* junction between AlGaAs (Al content 25%) and ZnMgSe (Zn content 56.25%) on GaAs(001): ML-HSE06 + spin-orbit coupling (remark: this method failed a lab check) conduction band offset (Zn0.5625Mg0.4375Se relative to Al0.25Ga0.75As) -0.03 eV
* junction between Zn0.3125Mg0.6875S0.9375Te0.0625 and InGaP (In content 50%) on GaAs(001): ML-HSE06 + spin-orbit coupling (remark: this method failed a lab check) conduction band offset (In0.5Ga0.5P relative to Zn0.3125Mg0.6875S0.9375Te0.0625) -0.28 eV
* GaN0.625P0.375/Ge0.875Sn0.125 on GaAs(001): ML-HSE06 + spin-orbit coupling (remark: this method failed a lab check) conduction band offset (Ge0.875Sn0.125 relative to GaN0.625P0.375) -0.33 eV
* junction between In0.375Al0.4375Ga0.1875As and Ge on GaAs(001): ML-HSE06 + spin-orbit coupling (remark: this method failed a lab check) conduction band offset (Ge relative to In0.375Al0.4375Ga0.1875As) -0.08 eV
* junction between GaPSb (Sb content 81.25%) and In0.6875Ga0.3125P0.3125Sb0.6875 on GaSb(110): ML-HSE06 + spin-orbit coupling (remark: this method failed a lab check) conduction band offset (In0.6875Ga0.3125P0.3125Sb0.6875 relative to GaP0.1875Sb0.8125) -0.08 eV
* junction between InGaAs (In content 81.25%) and InGaAs (In content 25%) on In0.5Ga0.5As(110): ML-HSE06 + spin-orbit coupling (remark: this method failed a lab check) conduction band offset (In0.25Ga0.75As relative to In0.8125Ga0.1875As) 0.03 eV
* junction between InAlAs (In content 12.5%) and AlSb on GaAs(001): ML-HSE06 + spin-orbit coupling (remark: this method failed a lab check) conduction band offset (AlSb relative to In0.125Al0.875As) -0.17 eV
* In0.3125Ga0.6875As/AlP on InAs(001): ML-HSE06 + spin-orbit coupling (remark: this method failed a lab check) conduction band offset (AlP relative to In0.3125Ga0.6875As) 0.38 eV